Surrogate-model predictions

Within ML-predicted r²SCAN+rVV10, a film of tetragonal RuO2(110) on hexagonal Na3Sb(0001) (remark: this method failed a lab check: work of separation) is found to have a work of separation of 1.4 J/m2.

Within ML-predicted r²SCAN+rVV10, R-3m Bi(01-12) on R-3m RbHoSe2(10-14) (remark: this method failed a lab check: work of separation) is found to have a work of separation of 0.4 J/m2.

Pnma Pd3B(010) on Ibam V6Si5(010) was studied in ML-predicted r²SCAN+rVV10, where its work of separation equals 3.7 J/m2.

a film of hexagonal NiAs(10-10) on hexagonal HfB2(10-11) was studied in ML-predicted r²SCAN+rVV10, where its work of separation equals 2.3 J/m2.

P-6m2 MoP(10-11) on Pna21 MgGeN2(100) was studied in ML-predicted r²SCAN+rVV10 (remark: this method failed a lab check: work of separation), where its work of separation equals 2.5 J/m2.

Within ML-predicted r²SCAN+rVV10, a film of tetragonal CuAu(101) on orthorhombic BaPdS2(010) (remark: this method failed a lab check: work of separation) is found to have a work of separation of 1 J/m2.

Within ML-predicted r²SCAN+rVV10, Fm-3m CaSe(100) on Amm2 BaTiO3(100) is found to have a work of separation of 1.6 J/m2.

P63/mmc WSe2(0001) on P63/mmc AgCoO2(0001) was studied in ML-predicted r²SCAN+rVV10, where its work of separation equals 0.9 J/m2.

a Sc(0001)/β-silicon nitride-type Si3N4(10−10) stack was studied in ML-predicted r²SCAN+rVV10 (remark: this method failed its lab check), where its work of separation equals 3.1 J/m2.

a film of orthorhombic FeAl3Si2(100) on cubic TiN(100) was studied in ML-predicted r²SCAN+rVV10, where its work of separation equals 1.3 J/m2.

P6/mmm NbB2(11-20) on P6/mmm AlB2(10-11) was studied in ML-predicted r²SCAN+rVV10, where its work of separation equals 2.8 J/m2.

Within ML-predicted r²SCAN+rVV10, a film of cubic CoSi(100) on tetragonal BaSe3(100) (remark: this method failed a lab check: work of separation) is found to have a work of separation of 1.2 J/m2.